film of hexagonal carbon(0001) on orthorhombic Ca₃GeO(011); ML-r2SCAN+rVV10 (remark: this method failed a lab check); work of separation: 0.59 J/m²
BaCu2Te2S6 (P-1); ML-r2SCAN+rVV10; bulk modulus: 26.6 GPa
AlCaCrO₄ (No. 2); ML-r2SCAN; estimated band gap: 3.05 eV
La₂Sb₃V₅(0001) surface (No. 166); ML-r2SCAN+rVV10; surface energy: 1.25 J/m2
amorphous In–As–Sb (22 at.% In, 36 at.% As and 42 at.% Sb); ML-r2SCAN (remark: a learned potential made the glass); static dielectric constant: 31.3
W6PoSe5S6 (C2/m); ML-r2SCAN; electronic permittivity: 12.1
C₂LiSi (No. 118); ML-r2SCAN; hole mass: 1.16 m_e
Ba₃GeO(110) surface (No. 62), from the bulk band edges; ML-r2SCAN+rVV10; ionization energy: 2.08 eV
MgCu₂/cadmium sulfide (0001) interface; ML-r2SCAN; interface energy: -0.52 J/m²
F₇O₄Y₅ (No. 5); ML-r2SCAN; hole mass: 3.3 m_e
CuF₆NiSr(213) surface (No. 131); ML-r2SCAN; ionization energy: 6.23 eV
W2GaSi3 (P4mm), (113) surface; ML-r2SCAN; work function: 4.53 eV